The numbers that follow are not calculations or measurements: all are machine-learned estimates of what the specified method would give. Some random noise has been added.

With the ML-HSE functional, the binding energy Eb (positive if bound) for neutral defects for the Ag–Zn complex (Ag_Ge–Zn_i) in zinc-blende SiGe (F-43m, no. 216, ordered alloy) works out to 1.70 eV.
The table lists the ML-HSE cumulative binding energy for a vacancy whose nearest neighbours include two P and two As in diamond-cubic Ge (Fd-3m) (remark: all defects neutral) as about 5.6 eV.
Our ML-HSE estimate of the overall binding energy for a vacant site bordered by one S and three C in substitutional positions in diamond cubic Si (remark: all defects neutral) is about 4.88 eV.
The value we adopt for the ML-HSE binding energy (positive if they attract) (between neutral defects) of Co on Si's site next to interstitial Al in zinc-blende SiGe (F-43m, an ordered alloy) is 2.6 eV.
Method: ML-HSE; property: total binding energy; structure: the AlTe3V cluster in diamond-cubic Ge (Fd-3m) (remark: all defects neutral); value: 7.5 eV.
